Estimates, from a fitted model

For each compound: ML-estimated indentation hardness [GPa]; ML-estimated Young's modulus [GPa]; ML-estimated formation energy [eV/at.]; ML-estimated thermal conductivity [W/(m K)]; ML-estimated atomic volume [Å³]
Si2Cu 8.6 140 0.00 30.1 15.5
Ga4SiC4 10.1 240 0.07 9.6 12.4
Se4Ta3 4.64 118 -0.84 1.71 21
ScAg0.92Li0.08P2Se6 1.80 40.0 -0.64 2.17 24
Ta0.98Re0.02 1.56 190 -0.04 43.6 18.0
SrBPt3 (space group Pm-3m) 5.4 168 -0.70 35.6 16.1
Y2GaPd2 5.3 94 -0.91 13.7 21
EuAu6 1.84 77 -0.34 62 19.7
ZrHfTaVMn 6.3 138 -0.14 12.2 17.7
YbCa2P2 4.24 87 -1.39 2.84 25
Zr7Mo3 3.66 92 -0.09 11.4 21
MgCuSe2 1.45 45.5 -0.78 6.5 22
LuO2 10.0 210 -3.35 6.8 12.1
Ti0.3Pt1.7 2.81 254 -0.50 25.3 15.0
W6Ru7 5.7 357 -0.02 34.6 14.6
EuLa0.92Ce0.08CuS3 2.27 80 -1.97 1.14 23